README: all listed values are machine-learned estimates of what the stated method would give and should not be cited as calculations or measurements. Some random noise has been added.

According to ML-estimated HSE06, the stepwise interstitial binding energy for the defect in germanium made by adding an extra O atom between lattice sites to the vacancy-dopant cluster Sb2V (remark: all defects neutral) equals 1.7 eV.
With the ML-estimated HSE06 functional, the incremental binding energy (separate cluster and interstitial minus the combined complex, all neutral) for the H interstitial trapped by the vacancy-centred Ge4V cluster in silicon works out to 2.6 eV.
Checked the ML-estimated HSE06 total binding energy (energy released on assembling the neutral cluster from isolated neutral defects) for a dopant-vacancy complex of composition Al2SnV in silicon and got about 3.4 eV.
If you need the pairing energy (isolated neutral defects minus neutral pair, positive if bound) for the centre in SiGe, ordered as zinc blende (the real alloy is random) resulting from the capture of an extra Pt atom between lattice sites by a vacancy left by a missing Ge atom, ML-estimated HSE06 gives 4.2 eV.
Going by ML-estimated HSE06, the total binding energy (fully separated minus clustered, neutral charge states throughout) for the Mg3BV complex in silicon should be 5.3 eV.
The entry for a vacancy with one In and one Te on neighbouring lattice sites in Si (Fd-3m) records the ML-estimated HSE06 full dissociation energy (cost of separating the cluster into a vacancy and individual dopants, all neutral) as 5.1 eV.
The ML-estimated HSE06 value of the binding energy (separated minus paired, all defects neutral) for the nearest-neighbour configuration of one vanadium atom in an interstitial position and one Cd atom in place of a host Si atom in Si is 2.15 eV.
ML-estimated HSE06 binding energy (drop in energy from two distant neutral defects to one neutral pair) for a single Co interstitial with the Hf_i defect as its nearest neighbour in Ge (Fd-3m): about 1.5 eV.
What does ML-estimated HSE06 give for the binding energy (drop in energy from two distant neutral defects to one neutral pair) of the nearest-neighbour configuration of the Re-on-Si substitution and the H-on-Si substitution in SiGe, ordered as zinc blende (the real alloy is random)? about 0.86 eV.
The table lists the ML-estimated HSE06 incremental interstitial binding energy for the complex formed when an interstitial Ta atom joins the dopant-decorated vacancy Se2V in Si (Fd-3m) (remark: all defects neutral) as 1.73 eV.
The ML-estimated HSE06 functional places the binding energy for the Zn_Si substitutional defect with substitutional Y on the Ge site as its nearest neighbour in SiGe (F-43m) (remark: all defects neutral) at about 1.7 eV.
At the ML-estimated HSE06 level, the defect-pair binding energy for SiGe, ordered as zinc blende (the real alloy is random) with an empty Si lattice site sitting right next to Au occupying one Ge site (remark: all defects neutral) is 1.5 eV.
Within the ML-estimated HSE06 approximation, the neutral binding energy (referenced to the two isolated neutral defects, positive if pairing is favoured) for the N interstitial in the first coordination shell of substitutional O in Si takes the value about 2.4 eV.
Question: For an interstitial Pt atom held at the vacancy-centred Ge4V cluster in Si (Fd-3m), what is the trap binding energy (last interstitial only, all species neutral, positive if trapped) in ML-estimated HSE06? Answer: 3.9 eV.
With the ML-estimated HSE06 functional, the neutral-state binding energy for a single N atom replacing Ge with a substitutional Si atom as its nearest neighbour in germanium works out to 0.33 eV.
Our ML-estimated HSE06 estimate of the pair binding energy (neutral charge states, negative if unbound) for silicon containing Hf on the Si sublattice and a substitutional W atom as nearest neighbours is about 2.4 eV.
